Estimates, from a fitted model

Table. ML-estimated transverse sound velocity [m/s].
tantalum vanadium carbide TaV2C3 = 4915
RbC7.3Li0.7I3N6 = 1460
neodymium chromium copper arsenide Nd0.9Cr0.1Cu1.06As2 = 2301
Hf-Fe compound HfFe = 2766
niobium vanadium silicide Nb2VSi2 = 4317
strontium yttrium oxide SrY4O7 = 3657
strontium bismuth molybdenum oxide SrBi2MoO7 = 2069
holmium zirconium oxide Ho4Zr3O12 = 3576
FeGeTe3 = 1662
Zn-Bi compound Zn3Bi2 = 1409
Mn-Re compound Mn6Re = 3007
YSbAu = 2081
sodium zinc bromide NaZnBr3 = 1369
Ge0.96Bi0.04Te = 1874
Co6Sn3B4O15 = 2800
Sc-Fe-Al compound Sc6FeAl2 = 3370